Properties predicted by machine learning for materials that may not exist (not calculations):

ML-HSE06 hybrid DFT gives monoclinic SmSnF₇ (No. 4) an electronic permittivity of 2.09.
ML-r2SCAN+rVV10 with HSE06 band edges gives monolayer GeS on MoSi2(110) (remark: this method failed a lab check) an electron barrier of 0.89 eV.
ML-r2SCAN+rVV10 with HSE06 band edges gives the ZrSiSe–ZrS₃ monolayer interface (remark: this method failed a lab check) an electron barrier of 0.29 eV.
ML-HSE06 hybrid DFT predicts that rhombohedral MgHfO₃·6H₂O (No. 146) has a predicted band gap of 6.69 eV.
ML-r2SCAN meta-GGA gives melt-quenched amorphous silicon magnesium lanthanum oxynitride (Si₀.₇₈Mg₀.₁₅La₀.₀₇O₀.₉₈₄N₀.₅₅₄) (remark: a learned potential made the glass) a predicted gap with tail states of 3.35 eV.
ML-r2SCAN+rVV10 gives the MnS₂ homobilayer (remark: this method failed a lab check) a work of separation of 0.301 J/m².
ML-r2SCAN+rVV10 gives In3TaTe3S (R3m) (temperature: 300) a mean lattice thermal conductivity with one isotope of each element at 300 K by the Boltzmann equation in r2SCAN of 0.63 W/(m K).
ML-r2SCAN meta-GGA gives a (010) slab of tetragonal Ca₂Co₅Ge₄ (No. 139) a surface energy of 1.13 J/m².
ML-r2SCAN+rVV10 gives melt-quenched amorphous hafnium aluminum silicon oxynitride (Hf₀.₄₈Al₀.₃₆Si₀.₁₆O₀.₈₅₄N₀.₆₄₄) (remark: a learned potential made the glass) a density of 6.84 g/cm³.
ML-r2SCAN+rVV10 gives W(110) on CaWO4(112) (scheelite structure) (remark: this method failed a lab check) a work of separation of 1.21 J/m².
ML-r2SCAN+rVV10 with HSE06 band edges gives a PdTe (101̄0) (P6₃/mmc)/ZnGa₂Te₄ (100) (I4̄) Schottky contact (remark: this method failed a lab check) an electron barrier of 1.04 eV.
ML-HSE06 hybrid DFT gives a nitrogen dopant on an oxygen site (N_O) in orthorhombic BaGeO₃ (remark: further charges may be stable) a transition level above valence band (0/-1) of 2.29 eV.
ML-r2SCAN+rVV10 with HSE06 band edges gives Pt₃Sn (111) deposited on Sn-terminated CaSnO₃ (010) an electron barrier of 1.89 eV.
ML-r2SCAN meta-GGA gives a (112) slab of tetragonal CrNi₂Ir (No. 119) a work function of 4.99 eV.
ML-r2SCAN+rVV10 gives cubic CoFeTe₂ (No. 221) a shear modulus of 26.9 GPa.
ML-r2SCAN+rVV10 gives tetragonal Cu₂InTe₂ (No. 139) an energy of formation of -0.09 eV per atom.
ML-r2SCAN+rVV10 predicts that triclinic Se(TiH₃)(O₃)₂ (No. 2) has a mean electron mass of 6.2 electron masses.
ML-r2SCAN+rVV10 with HSE06 band edges predicts that the BiOCl (001) (P4/nmm)/SiO₂ (100) (P4₁2₁2) interface has a valence offset (film less substrate) of 0.63 eV.
ML-r2SCAN+rVV10 gives orthorhombic Hf₄B₃V₂ (No. 36) a predicted band gap of 0.00 eV.
ML-r2SCAN+rVV10 predicts that HfZrO₄ (001) (P2₁) [ferroelectric hafnia (100)] on CaO₂ (001) (I4/mmm) (remark: this method failed a lab check) has a work of separation of 0.96 J/m².
ML-r2SCAN+rVV10 gives melt-quenched amorphous S₀.₄₁Ge₀.₃₇Sb₀.₂₂ (remark: a learned potential made the glass) a formation energy of -0.09 eV/atom.
ML-HSE06 hybrid DFT gives monoclinic Na₅AlTe₄ (No. 11) a predicted band gap of 2.68 eV.
ML-r2SCAN meta-GGA gives tetragonal HfOS (No. 129) (temp. 300 K) an isotopically pure lattice thermal conductivity of 13.6 W/(m K).
ML-r2SCAN with HSE06 band edges gives ScSi in contact with β-Ga₂O₃ (001) (remark: this method failed a lab check) an electron barrier of -0.10 eV.
ML-r2SCAN meta-GGA predicts that ScGaO3 (P-1) has an electronic permittivity of 3.81.
ML-r2SCAN meta-GGA predicts that a (110) slab of cubic TiTc₂Si (No. 225) has a work function of 4.45 eV.
ML-r2SCAN meta-GGA gives Sc₃In in contact with ZnTe (001) an interface energy of -0.71 J/m².
ML-r2SCAN with HSE06's shift predicts that melt-quenched amorphous aluminum titanium oxynitride (Al₀.₆₆Ti₀.₃₄O₀.₄₉₉N₀.₇₈₁) (remark: a learned potential made the glass; this method failed a lab check) has a predicted Tauc gap of 3.31 eV.
ML-r2SCAN with HSE06 band edges gives interstitial O in SrY2Ti3O10 (P-1) (in the growth that favours it most) (remark: further charges may be stable) a formation energy with Fermi level in mid gap of 1.94 eV.
ML-r2SCAN+rVV10 predicts that hexagonal Ge₃Pt₂Se₇ (No. 174) (temp. 300 K) has an isotopically pure lattice thermal conductivity of 6.4 W/(m K).
ML-r2SCAN+rVV10 with HSE06 band edges gives P3121 Te(10-10) on P-3m1 Tm2O2S(0001) (remark: 4f levels left out) a valence offset (film less substrate) of 1.21 eV.
ML-r2SCAN meta-GGA predicts that SrHf on a-ZrO₂ (remark: a learned potential made the glass; this method failed a lab check) has an effective work function of 3.55 eV.